ScVN3 (C2/m) by ML-r²SCAN => bulk modulus K 169 GPa
MoAl5 on O-terminated diamond(111) by ML-r2SCAN with HSE06 band edges (remark: this method failed a lab check) => Schottky barrier Φn 2.90 eV
amorphous Te66La34 oxide by ML-r2SCAN+rVV10 (remark: a learned potential made the glass) => material density 5.61 g cm⁻³
Sc4Se8Sr3 (C2/m) by ML-r2SCAN+rVV10 => bare plasma frequency ωpl 2.75 eV
B19Fe69P12 glass by ML-r²SCAN (remark: a learned potential made the glass) => material density 6.98 g cm⁻³
MnGe5(NbO4)6 (P-1) by ML-HSE => predicted energy gap 2.21 eV
GaMn6ScSn5 (P4/nmm) by ML-r²SCAN => formation enthalpy -0.18 eV atom⁻¹
film of Ba2ZnSb2(110) on La2SiO5(100) by ML-r2SCAN+rVV10 with HSE06 band edges => valence band step from the substrate to the film 4.04 eV
amorphous Zr0.52Sr0.33La0.15OxNy (N/(N+O) = 0.32) by ML-r2SCAN with HSE06's shift (remark: a learned potential made the glass; this method failed a lab check) => predicted Tauc gap energy ET 3.33 eV
GaSb/InxAl1−xSb (x = 0.0625), coherently strained to (001)-oriented In0.875Al0.125As by ML-HSE06 + SOC (remark: this method failed a lab check) => conduction band step from the first layer to the second layer 0.23 eV
CaPdTe (Cmc21), (110) surface plane by an ML model of the study of adsorption in HSE06 (starting from r2SCAN's structures) => Ead of H using HSE06 0.12 eV
antiperovskite Ce3NSn by ML-r²SCAN => average linear thermal expansion coefficient at 300 K 9.8 10⁻⁶/K
K3Ca3H6C6N29 (P-1) by ML-r2SCAN+rVV10 => formation enthalpy -0.27 eV atom⁻¹
InMg2Pd2 (C2/c) by ML-r²SCAN => bare plasma frequency ωpl 4.92 eV
Ba3HfO15Ta4 (P4/mbm) by ML-r2SCAN+rVV10 => formation enthalpy -3.41 eV atom⁻¹
ZnxMg1−xS (x = 0.0625)/InAs1−xPx (x = 0.375), coherently strained to (001)-oriented In0.125Ga0.875As by ML-HSE06 + SOC (remark: this method failed a lab check) => conduction band step from the first layer to the second layer -1.03 eV
TaRu(101) on a rhombohedral CuAlO2(01-12) substrate by ML-r2SCAN+rVV10 (remark: this method failed a lab check) => work of interfacial separation 2.11 J m⁻²
Al4Au4Ca (P1) by ML-r²SCAN => electron-phonon resistivity at 300 K 28.0 micro-ohm cm
Ge2Sb2Se7 (Pmmn) by ML-r2SCAN+rVV10 => bulk modulus K 20.4 GPa
film of HfSiO4(101) on Ge(110), lattice match 2 by ML-r2SCAN+rVV10 with HSE06 band edges => valence band step from the substrate to the film -3.38 eV
Ti3InN(111)/CaNb2O6(100) interface by ML-r2SCAN+rVV10 with HSE06 band edges (remark: this method failed a lab check) => Schottky barrier Φn 1.96 eV
amorphous Ge0.6Y0.4O1.8 by ML-r2SCAN+rVV10 (remark: a learned potential made the glass) => energy of formation ΔEf -2.56 eV atom⁻¹
amorphous Si0.95Hf0.05OxNy (N/(N+O) = 0.5) by ML-r2SCAN+rVV10 (remark: a learned potential made the glass) => energy of formation ΔEf -1.94 eV atom⁻¹
AlZr7 (I4/mmm), (001) surface plane by ML-r²SCAN => E_ads of CO (r2SCAN) -3.88 eV
As2Ca4Mo2O11Si2 (P1), (201) surface plane by an ML model of the study of adsorption in HSE06+D4 (starting from r2SCAN+rVV10's structures) => energy change on hydrogen adsorption using the HSE06 hybrid functional with Grimme's D4 dispersion -0.65 eV
Ge3Se4Sn (P4/mmm) by ML-r²SCAN => shear modulus μ 34.5 GPa
P63/mmc Be(10-11) on Fd-3m YRh2(111) by ML-r2SCAN+rVV10 (remark: this method failed a lab check) => work of interfacial separation 3.63 J m⁻²
RbTaP2 (Pna21) by ML-r²SCAN => shear modulus μ 10.8 GPa
Sb (R-3m), dilute Ga impurity by ML-r2SCAN+rVV10 => solution energy relative to the elemental solute 0.24 eV
CaCdSiS4 (Ama2) by ML-r2SCAN+rVV10 => predicted energy gap 3.04 eV
rhombohedral GeTe(11-20) on a SbI3(0001) substrate by ML-r2SCAN+rVV10 (remark: this method failed a lab check) => work of interfacial separation 0.25 J m⁻²
ZrO2 (P212121), Nb on Zr's site by ML-HSE (remark: further charges may be stable) => (0/1+) donor level above the valence band 3.86 eV